Neural-network predictions for real and hypothetical materials (not calculations)

BaHfReSnO6 in C2/m | ML-r²SCAN | G 70 GPa
crystalline Ta3W on amorphous Al2O3 with 7 O/nm² between them | ML-r²SCAN (remark: a learned potential made the glass) | work of separation with slabs frozen at the interface geometry 1.87 J m-2
TlMn5Cl11 in C2/m, Tl_i diffusion, ion charge: 1, path: the easiest | ML-HSE06 on a learned potential's paths | activation barrier for hopping 0.48 eV
Ho3GaSe2 in Immm | ML-r²SCAN | formation energy from the elements -1.64 eV/atom
ScFe4Co3Si4C2 in P-6m2 | ML-r²SCAN | K0 201 GPa
Tl4WO5 in I4 | ML-r²SCAN (remark: without LO-TO splitting) | ω_max(Γ) 760 cm⁻¹
GaN channel with an a-Nb0.8Si0.2O1.6 dielectric | ML-r2SCAN with hybrid band edges (remark: a learned potential made the glass; this method failed a lab check) | conduction band discontinuity (barrier for electrons) 0.84 eV
ZnGa4Ag9MoRu3 in P4/mmm | ML-r²SCAN | K0 135 GPa
Ta2CN in I-4m2, (1110) surface | ML-r²SCAN | γ_surf 1.69 J m-2
rhodium (Rh), dilute solid solution of tellurium | ML-r²SCAN | E_sol relative to the pure solute element 0.37 eV
a-SiO2/a-HfO2 interface with PO_x interlayer (P dose 3.6×10¹⁴ cm⁻²) | ML-r²SCAN (remark: a learned potential made the glass; this method failed a lab check; the HfO2 is largely crystalline) | change in threshold voltage -0.478 V
C8H18N3S3V in P2_1 | ML-r2SCAN+rVV10 | conduction-band effective mass 19.2 m_e